Machine-learning estimates, not calculations

At the ML-predicted hybrid DFT (HSE06) level, a defect pair of the vanadium interstitial and the gallium self-interstitial in monoclinic gallium oxide (remark: shallow levels aren't counted) shows a transition level ε(3+/2+) measured from the VBM of 3.3 eV.
At the ML-estimated HSE06 level, Se migration by the vacancy mechanism in C (Fd-3m) (diamond-cubic, on C's site, paired with a vacancy of C, charge +1) shows a migration enthalpy of 9.24 eV.
At the ML-predicted HSE06 level, the nearest-neighbour pair of Be substituting for Si and Au on the Si sublattice in 4H-SiC (remark: shallow levels aren't counted) shows a position of the -1/-2 level above the VBM of 1.27 eV.
According to ML-predicted HSE06, substitutional F on the O sublattice next to an O atom at an interstitial site in bixbyite In2O3 has a binding energy associated with F_O(+1) + O_i(-2) → F_O–O_i(-1) of 1.88 eV.
According to ML-HSE06, the S_O-H_i complex in rutile TiO2 (remark: shallow levels aren't counted) has a transition level for +5/+3 relative to the VBM of 1.27 eV.
According to ML-HSE06, a Ge atom occupying a Mo site paired with a F_i interstitial in bulk 2H-MoS2 has a binding energy for all-neutral constituents of 0.21 eV.
According to ML-estimated HSE06, the first-neighbour pair formed by C at a site normally held by O and the Ba-on-Si substitution in α-quartz SiO2 has a neutral binding energy of 5.2 eV.
According to ML-predicted HSE06, a nearest-neighbor pair of P at an O site and Lu in place of one Hf atom in baddeleyite-type HfO2 (remark: shallow levels aren't counted) has a ε(+2/+1) referenced to the valence band edge of 2.64 eV.
According to estimated HSE06, a complex of O at an interstitial site and Ba on the Ga sublattice at nearest-neighbour separation in wurtzite GaN (P63mc) has a pair binding energy at total charge -3 of -0.11 eV.
According to ML-predicted r2SCAN, the +1 state of the Co interstitial in ZrO2 (P21/c) (monoclinic) has a migration enthalpy of 2.65 eV.
At the ML-HSE06 level, Mg in place of one Al atom paired with a P_Al substitution in wurtzite AlN (P63mc) shows a fixed-charge binding energy (q = -1) of 0.3 eV.
At the estimated HSE06 level, tungsten on the tin site next to the oxygen vacancy in litharge-type SnO shows an energy released by the reaction W_Sn(0) + v_O(0) → W_Sn–v_O(0) of 0.29 eV.
At the estimated HSE06 level, the Nb_Mg-Sr_Mg complex in rock-salt MgO (remark: shallow levels aren't counted) shows a transition level for 0/-1 relative to the VBM of 6.38 eV.
At the ML-HSE06 level, the 1NN complex of substitutional Mn on the Zn site with the Si_Ga substitutional defect in InGaZnO4 (P2/m) (an ordered alloy) shows a binding energy (positive if they attract) (between neutral defects) of 0.05 eV.
At the ML-predicted r2SCAN level, the interstitial B atom in charge state +3 in silicon shows a rate-limiting migration barrier of 0.83 eV.
According to ML-predicted HSE06, the nearest-neighbour pair of the Cr interstitial and Ag at a site normally held by Ga in cubic GaAs has an equilibrium binding energy at the conduction band's bottom of 0.58 eV.
According to ML-estimated r2SCAN, interstitial Ge atoms in the +1 charge state in ZnS (zinc-blende) has a rate-limiting migration barrier of 0.68 eV.
At the estimated HSE06 level, a complex of the Na_i defect and Cu occupying one Zn site at nearest-neighbour separation in zincite (ZnO) shows a binding energy (positive if they attract) (Cu_Zn(0) + Na_i(+1) + e⁻ → Cu_Zn–Na_i(0)) of 0.85 eV.
According to ML-estimated HSE06, the first-neighbour pair formed by N occupying one Ge site and a single Cr interstitial in Ge-I has a reaction energy gain for N_Ge(0) + Cr_i(+1) → N_Ge–Cr_i(+1) of 1.67 eV.
At the estimated HSE06 level, the Cd_Al-Zn_Al complex in α-Al2O3 shows a binding energy (positive if they attract) (Fermi level at mid-gap) of -0.45 eV.
At the surrogate HSE06 level, Si on B's site next to interstitial Cl in hexagonal BN shows a binding energy of the neutral pair of 2.32 eV.
According to estimated HSE06, Mg on W's site next to Se on S's site in 2H-WS2 (P63/mmc) has a binding energy of the neutral pair of 0.33 eV.
At the surrogate HSE06 level, the Co_i-Na_i complex in zircon, ZrSiO4 shows a fixed-charge binding energy (q = 0) of 0.87 eV.
According to surrogate HSE06, vacancy-mediated Re_In (V_In partner), q = -3 in InP (F-43m) (zinc-blende) has a kinetic barrier to long-range diffusion of 2.03 eV.
At the ML-HSE06 level, the K_Hf substitutional defect as a nearest neighbour of C at a site normally held by O in HfZrO4 (Pc) (an ordered alloy) shows a complex binding energy for total charge -2 of 1.58 eV.